Learned estimates of DFT results (not first-principles results)

ML-r2SCAN meta-GGA run on Mg3GaRhO6 in R3m finished: effective LO phonon energy ħω_LO = 73.7 meV
ML-r²SCAN+rVV10 and r²SCAN run on Na6In11AgTe17S3 in Pbca finished: effective LO phonon energy ħω_LO = 18.6 meV
ML-r²SCAN+rVV10 and r²SCAN run on Bi2SnSe4 in R-3m finished: effective LO phonon energy ħω_LO = 17.6 meV
ML-r2SCAN meta-GGA run on MgBe4Al2Ge2N8 in P2/c finished: effective LO phonon energy ħω_LO = 102.3 meV